Estimates, from a fitted model

For each compound: ML-estimated band gap E_g [eV]; ML-estimated atomic volume [Å^3]; ML-estimated elastic modulus [GPa]; ML-estimated formation enthalpy [eV/atom]; ML-estimated Debye characteristic temperature [K]
CsLaSb₄O₁₂: 3.5 14.80 132 -2.0 385
GaNbS₃.₂Se₀.₈: 1.8 22.7 52 -0.9 253
Hf₃Cd₃CuF₂₀: 4.5 14.46 65 -3.2 289
hexagonal Zr₂SeN₂ (P6₃/mmc, no. 194): 2.5 15.13 198 -1.9 454
Cu₂TeS₃: 1.3 19.85 58 -0.19 263
MgTeO₃: 4.3 13.49 101 -2.0 383
EuCoGeO4 (Ama2): 2.7 13.71 108 -2.3 361
Si₀.₈Ge₀.₂C: 2.8 10.63 432 -0.29 996